Estimates, from a fitted model

For each compound: ML-estimated bulk modulus K [GPa]; ML-estimated volume per atom [Å³]; ML-estimated thermal conductivity [W/(m K)]; ML-estimated Debye temperature [kelvins]; ML-estimated highest optical phonon frequency [meV]
Pd₃.₈Ru₀.₂Ni is 189 14.02 55 304 29
Ti0.99Ni0.01B1.97 [P6/mmm] is 250 8.55 110 1216 110
BrO₃ is 13.4 15.82 2.8 210 120
V4Co2O is 220 11.62 7.3 439 62
NH₄As₄Se₆I is 16.7 21.5 1.1 164 210
La₆N₅ is 99 19.52 7.0 301 50
K0.1Rb0.9Br is 14.2 40.6 1.6 138 13
Sc0.1Zr0.3F3.9 is 10.4 15.77 1.6 207 120
Sm₃Y₄CaLi₂Si₁₂ is 80 20.2 10 412 55
PdGe₂As₃ is 85 20.7 9 281 34
ZnTcBi6Se9S3 is 46.5 26.0 0.61 175 35
Pt₂Mg₇Ce [#139] is 63 21.2 20 261 38
CrCoAs is 145 12.90 3.6 362 40
Rb2Zn3C12O18 is 43.4 12.59 2.6 366 210
C3F7La3O9Te is 66 13.23 1.5 328 190
MnScS₃ is 65 19.79 2.4 348 46
NbSiS [#129] is 144 15.86 13 499 52
Sc0.5Zr0.3F3.7 is 36.2 14.25 2.9 371 87
Ni₂LuB₂O is 197 10.45 19 420 100
gallium monofluoride is 29.1 15.95 6.7 269 41
FeNaN₂ is 86 12.24 20 472 110
Sc₂P₂WO₁₁ is 88 13.08 3.8 444 150
IrNi is 275 12.57 79 389 26
AlFe₂N is 174 10.25 18 531 71
Cd₀.₇Be₀.₃Te is 47.7 29.7 1.9 187 55
ZnSrSi₂O₆ is 99 11.88 2.9 512 130
Sc₀.₃₂₃₄In₀.₂₁₅₆Ta₃Se₄ is 91 20.9 1.5 231 37
SrNiB9 is 172 9.19 31 856 130
strontium thiogallate is 40.9 23.6 2.1 290 51
Ir₂C₂ is 311 10.64 53 356 93
As4GeHg2Si is 76 23.9 1.8 231 50
Ta₂Sr₅O₁₀ is 112 15.00 2.1 390 98